Surrogate-model predictions

[estimated r2SCAN+rVV10] La (001)/W-ended W2B (001) interface (remark: this method has passed no lab check, and failed one on pairs that react): work of interfacial separation per unit area = 2.99 J/m2
[estimated r2SCAN+rVV10] orthorhombic Pd3Te2 (010) on an orthorhombic Ir2Si (100) substrate: interface separation energy = 3.1 J/m2
[estimated r2SCAN+rVV10] hexagonal WC (10-10) on a cubic YPt3 (100) substrate: interface separation energy = 4.7 J/m2
[estimated r2SCAN+rVV10] trigonal SnS2 (0001) on a rhombohedral RbNdS2 (0001) substrate: interface separation energy = 0.3 J/m2
[estimated r2SCAN+rVV10] orthorhombic CuTe (001) on a C49 ZrSi2 (021) substrate: interface separation energy = 0.42 J/m2
[estimated r2SCAN+rVV10] rhombohedral YOF (01-12) on a cubic K2O (111) substrate: interface separation energy = 0.36 J/m2
[estimated r2SCAN+rVV10] tetragonal Ti5Te4 (110) on a body-centered tetragonal In (001) substrate: interface separation energy = 0.65 J/m2
[estimated r2SCAN+rVV10] B2 TbMg (110) on a cubic HfN (100) substrate: interface separation energy = 2.01 J/m2
[estimated r2SCAN+rVV10] P63/mcm Sc5Ge3(10-10) on P4mm BaTiO3(100) (remark: this method failed a lab check: work of separation): interface separation energy = 2.67 J/m2
[estimated r2SCAN+rVV10] hexagonal Cd (10-10) on an antifluorite Ir2P (110) substrate: interface separation energy = 2.44 J/m2
[estimated r2SCAN+rVV10] rhombohedral LaCuO3 (11-20) on a tetragonal WSi2 (101) substrate: interface separation energy = 3.58 J/m2
[estimated r2SCAN+rVV10] AlB2-type YbSi2 (11-20) on a hexagonal Dy (10-11) substrate: interface separation energy = 2.24 J/m2
[estimated r2SCAN+rVV10] orthorhombic TcP3 (100) on a rhombohedral Ga2O3 (10-11) substrate: interface separation energy = 1.63 J/m2
[estimated r2SCAN+rVV10] cubic LaZn (110) on a monoclinic YTaO4 (001) substrate (remark: this method failed a lab check: work of separation): interface separation energy = 1.42 J/m2
[estimated r2SCAN+rVV10] rhombohedral Ni3Se2 (10-11) on a cubic PbTe (100) substrate (remark: this method failed a lab check: work of separation): interface separation energy = 0.53 J/m2
[estimated r2SCAN+rVV10] TiN(001) on ScB2(10−11) (aluminium diboride structure) (remark: this method has passed no lab check, and failed one on pairs that react): work of interfacial separation per unit area = 2.06 J/m2